Output of a DFT surrogate (not first-principles results):

ML-r²SCAN+rVV10 run on amorphous W₄Ge₂₃Se₇₃ (remark: a learned potential made the glass) finished: material density = 4.26 g cm⁻³
ML-r²SCAN+rVV10 run on CsAgP₂O₆(001) surface (P2₁/c) finished: ionization energy = 5.49 eV
ML-r²SCAN and HSE06 run on CsGaHgPF₁₁ (Imma) finished: static k value = 6.05
ML-DFT (r2SCAN) run on Fe₃AuP₄(101) surface (Pm) finished: meta-GGA (r2SCAN) adsorption energy for *O = -0.10 eV
ML-r²SCAN+rVV10 with HSE06 band edges run on Im-3m Cr(110) on P42/ncm AuBr(001) (remark: this method failed a lab check) finished: Schottky barrier to the conduction band = 1.85 eV
ML-r²SCAN+U and HSE06 run on Mg₁₄Co₈Pd₂F₅₁ (Amm2) finished: static k value = 5.86
ML-r²SCAN+rVV10 with HSE06 band edges run on film of orthorhombic NiSi(011) on orthorhombic LaLuO₃(100) (remark: this method failed a lab check) finished: Schottky barrier to the conduction band = 2.60 eV
ML-hybrid DFT (HSE06) run on Sr₃Ca₂O₅ (Cmmm) finished: static k value = 17.4